Surrogate-model predictions for known or invented materials.

ML-r2SCAN+rVV10 run on rhombohedral Ba2LaCu4 (space group R-3m) finished: estimated electronic band gap = 0.00 eV
ML-HSE06+SOC run on Cd0.625Hg0.375Se/Zn0.4375Cd0.3125Mg0.25Se heterojunction, coherently strained to (001)-oriented Zn0.625Cd0.375Se (remark: this method failed a lab check) finished: electron barrier from the first layer into the second layer = 1.06 eV
ML-r²SCAN run on rhombohedral Ga3CuAgPd2Pt2Au3 (space group R3m) finished: compression modulus = 155 GPa
ML-r²SCAN run on crystalline CoZrN2/amorphous HfO2 interface, with 7 interfacial O atoms per nm² (remark: a learned potential made the glass) finished: rigid work of separation = 3.39 J/m^2